Rough figures, taken from calculations and perturbed at random

* alpha-Al2O3 in R-3c, Ge_Al substitutional defect in the first coordination shell of substitutional Ge on the Al site: approximate HSE06 reaction energy gain for Ge_Al(-1) + Ge_Al(-1) → Ge_Al–Ge_Al(-2) -0.18 eV